crystal; symmetry; case; functional; remark; result
BaSr4Ge2Bi2O12; I-4, tetragonal; -; ML-r²SCAN; -; estimated band-gap energy 3.02 eV
Na6Y4Si3MoN11; P-1, triclinic; -; ML-HSE; -; estimated band-gap energy 1.43 eV
FeNiGe; I-42m; -; ML-r2SCAN, quasi-harmonic to first order; -; direction-averaged linear expansion coefficient αL(300 K) computed with the r2SCAN functional 13.1 ×10⁻⁶ K⁻¹
RhPSeS3; C2/m, monoclinic; -; ML-r2SCAN+rVV10; -; mh 1.58 m₀
CuLa3GeSe7; P63, hexagonal; H_i center, in the growth that favours it most; ML-r2SCAN+rVV10 with HSE06 band edges; further charges may be stable; E_form (EF at midgap) 1.74 eV
CdNa2SiS4; Pmn21, orthorhombic; Bi_S center, in the growth that favours it most; ML-r2SCAN with HSE06 band edges; further charges may be stable; E_form (EF at midgap) 1.96 eV
VCsP2S7; C2, monoclinic; F_S center; ML-HSE; further charges may be stable; (0/1+) charge transition level above the VBM 1.08 eV
V3Sc6C4Se6; Amm2, orthorhombic; -; ML-r²SCAN; -; bulk resistivity at room temperature 123 micro-ohm cm